Surrogate-model predictions

Compound  Method  Remark  Interface separation energy [J/m2]
cubic LaH2 (110) grown on orthorhombic LaFeO3 (100)  surrogate r²SCAN+rVV10  this method failed a lab check: work of separation  1.5
rhombohedral Bi4Se3 (0001) grown on rhombohedral BiI3 (01-12)  surrogate r²SCAN+rVV10  this method failed a lab check: work of separation  0.3